Estimated by a model fitted to DFT

At the ML-estimated r2SCAN+rVV10 level, Bi(0001) deposited on Cu2S(100) (remark: this method failed a lab check: work of separation) shows a work of separation of 0.4 J/m2.
According to ML-estimated r2SCAN+rVV10, LaP(100) deposited on AgSbF6(100) has a work of separation of 1.4 J/m2.
At the ML-estimated r2SCAN+rVV10 level, PtSn(10-10) deposited on TiAl3(001) shows a work of separation of 2.3 J/m2.
According to ML-estimated r2SCAN+rVV10, NbAs(001) deposited on BaTe(100) (remark: this method failed a lab check: work of separation) has a work of separation of 1.4 J/m2.
At the ML-estimated r2SCAN+rVV10 level, PtAl(100) deposited on CaZn2P2(0001) (remark: this method failed a lab check: work of separation) shows a work of separation of 1.6 J/m2.
According to ML-estimated r2SCAN+rVV10, LaCu2(10-11) deposited on BaCu2Se2(100) (remark: this method failed a lab check: work of separation) has a work of separation of 2.5 J/m2.
According to ML-estimated r2SCAN+rVV10, Ca3WO6(10-1) deposited on ZnAl2O4(110) has a work of separation of 2.6 J/m2.
At the ML-estimated r2SCAN+rVV10 level, SrF2(110) deposited on Sb2Se3(100) shows a work of separation of 0.2 J/m2.
At the ML-estimated r2SCAN+rVV10 level, Zr(10-10) deposited on Al(110) shows a work of separation of 3.3 J/m2.
According to ML-estimated r2SCAN+rVV10, PdTe2(0001) deposited on Nb3Au(111) has a work of separation of 3 J/m2.
At the ML-estimated r2SCAN+rVV10 level, Ca4P2O(001) deposited on ThNiSn(110) shows a work of separation of 1.4 J/m2.
At the ML-estimated r2SCAN+rVV10 level, WB(112) deposited on AuI(001) (remark: this method failed a lab check: work of separation) shows a work of separation of 0.7 J/m2.
At the ML-estimated r2SCAN+rVV10 level, F-43m GaSb(110) on Pnnm RuSb2(010) shows a work of separation of 1.3 J/m2.
According to ML-estimated r2SCAN+rVV10, Ni3S2(21-31) deposited on tetragonal MoO2(100) has a work of separation of 0.4 J/m2.
At the ML-estimated r2SCAN+rVV10 level, MoSi2(101) deposited on Ta2GaC(0001) shows a work of separation of 4.8 J/m2.
At the ML-estimated r2SCAN+rVV10 level, P6/mmm MgB2(10-11) on Fd-3m YIr2(110) shows a work of separation of 3.6 J/m2.
At the ML-estimated r2SCAN+rVV10 level, YGa2(11-20) deposited on AlF3(0001) (remark: this method failed a lab check: work of separation) shows a work of separation of 1 J/m2.
At the ML-estimated r2SCAN+rVV10 level, Nb5Ge3(110) deposited on Li(100) shows a work of separation of 2.3 J/m2.
At the ML-estimated r2SCAN+rVV10 level, BaSnO3(100) deposited on PtP2(100) shows a work of separation of 1.4 J/m2.
At the ML-estimated r2SCAN+rVV10 level, SrGa4(101) deposited on PtSn2(111) shows a work of separation of 1.3 J/m2.
At the ML-estimated r2SCAN+rVV10 level, PrMg2(100) deposited on PdSi(101) shows a work of separation of 2.7 J/m2.
According to ML-estimated r2SCAN+rVV10, GdAlO3(110) deposited on K2Pt(111) has a work of separation of 1.1 J/m2.
At the ML-estimated r2SCAN+rVV10 level, P63/mmc Mg(0001) on F-43m GaP(100) (remark: this method failed a lab check: work of separation) shows a work of separation of 1.6 J/m2.
At the ML-estimated r2SCAN+rVV10 level, V3Ge(110) deposited on tetragonal BaTiO3(110) (remark: this method failed a lab check: work of separation) shows a work of separation of 2.6 J/m2.